Estimates for ideal, clean interfaces

ZrS2(0001) [P-3m1]/Bi2Se3(0001) [R-3m] stack by ML-predicted r²SCAN+rVV10 → work of separation 0.24 J/m²
YFeO3(100) [Pnma]/GeSe(001) [Pnma] stack by ML-predicted r²SCAN+rVV10 → work of separation 0.77 J/m²